Rough figures, taken from calculations and perturbed at random.

Approximate HSE06 hybrid DFT puts the transition level above valence band (+1/-1) for Lu on Hf's site next to S on O's site in monoclinic HfO2 (P21/c) (remark: a level of Lu_Hf–S_O may be missing) at about 2.42 eV.
Evaluating the transition level above valence band (+1/0) for beryllium replacing aluminum in α-Al2O3 with approximate HSE06 hybrid DFT gives 0.78 eV.
The approximate r2SCAN meta-GGA result for the transition level above valence band (-1/-4) of tantalum replacing hafnium next to scandium replacing hafnium in HfZrO4 (Pc, modeled as an ordered alloy) (remark: some electrons of Sc_Hf–Ta_Hf(-4) may be the host's own) is about 4.90 eV.
The approximate HSE06 hybrid DFT functional places the transition level above valence band (0/-2) for lanthanum replacing zirconium next to lanthanum replacing hafnium in HfZrO4 (Pc, modeled as an ordered alloy) at about 1.9 eV.
Density functional theory with approximate HSE06 hybrid DFT puts the transition level above valence band (-2/-3) for La on Hf's site next to a vacancy of O in monoclinic HfO2 (P21/c) (remark: at or just beyond a band edge in HSE06) at 5.4 eV.
The predicted transition level above valence band (-1/-2) for lanthanum replacing aluminum next to carbon replacing oxygen in α-Al2O3 (R-3c) (remark: C_O–La_Al(-2) has rearranged away from the named sites), using approximate r2SCAN meta-GGA, is about 4.65 eV.
For C on Si's site next to a vacancy of Ge in zinc-blende SiGe (F-43m, an ordered alloy) (remark: C_Si–v_Ge(0) can rearrange into a lower defect; C_Si–v_Ge(-1) can rearrange into a lower defect), the transition level above valence band (0/-1) at the approximate r2SCAN meta-GGA level of theory is 0.53 eV.
Based on approximate r2SCAN meta-GGA, the transition level above valence band (0/-1) for gallium replacing silicon next to beryllium replacing silicon in 4H-SiC is estimated at 0.63 eV.
The transition level above valence band (0/-1) obtained with approximate HSE06 hybrid DFT for Lu on Hf's site next to Ti on Hf's site in monoclinic HfO2 (P21/c) is 0.6 eV.
Property: transition level above valence band (0/-2); system: lutetium replacing hafnium next to aluminum replacing hafnium in monoclinic HfO2 (P21/c) (remark: the host may rearrange around Al_Hf–Lu_Hf(0)); approximate r2SCAN meta-GGA value: about 0.15 eV.
Applied to fluorine at an interstitial site next to hafnium replacing silicon in α-quartz SiO2 (remark: the host may rearrange around Hf_Si–F_i(0); Hf_Si–F_i can rearrange into a lower defect), approximate HSE06 hybrid DFT gives the transition level above valence band (0/-1) as 2.2 eV.
The value we adopt for the approximate r2SCAN meta-GGA transition level above valence band (+1/0) of C on Al's site next to Y on Al's site in α-Al2O3 (R-3c) is 3.6 eV.
Estimated transition level above valence band (+1/0) for B on C's site next to Sn on C's site in C (Fd-3m) (approximate r2SCAN meta-GGA): 0.55 eV.
System: hydrogen at an interstitial site next to carbon replacing oxygen in ferroelectric orthorhombic HfO2; functional: approximate PBE0; transition level above valence band (+1/-1): 3.0 eV.
For the transition level above valence band (0/-1) for hydrogen at an interstitial site in Cu2O (Pn-3m) (remark: the host may rearrange around H_i(-1)), the approximate HSE06 hybrid DFT value is about 1.4 eV.
The approximate r2SCAN meta-GGA transition level above valence band (0/-2) for zinc replacing tin next to nitrogen replacing oxygen in rutile SnO2 is 1.23 eV.
